Rough figures, taken from calculations and perturbed at random

polar orthorhombic HfO2, nearest-neighbor pair of a missing O atom and Mg substituting for Hf
functional: approximate HSE06
association energy for Mg_Hf(-2) + v_O(+2) → Mg_Hf–v_O(0): 1.63 eV

Hf0.5Zr0.5O2 in hafnia's polar orthorhombic form, with Hf and Zr in alternate (001) planes, nearest-neighbor pair of substitutional Si on the Hf sublattice and Al on the Zr site
functional: approximate HSE06
remark: the host may rearrange around Al_Zr–Si_Hf(+1)
fixed-charge binding energy for Al_Zr(0) + Si_Hf(+1) → Al_Zr–Si_Hf(+1): 0.42 eV